Approximate values from a learned model for possibly hypothetical materials (not first-principles results)

[ML-r2SCAN] HfAg₂Ga₅ in Immm, no. 71: modulus of rigidity (G) = 27.8 GPa
[ML-r2SCAN] palladium in Fm3̄m, no. 225, Bi at infinite dilution: solution energy relative to the elemental solute = -0.96 eV